Estimated by a model fitted to DFT

formula; symmetry; case; method; fixed-charge binding energy for B_Hf(-2) + Br_O(-1) → B_Hf–Br_O(-3) [eV]
monoclinic HfO2; P21/c; B_Hf substitution next to Br in place of one O atom; ML-estimated HSE06; 2.13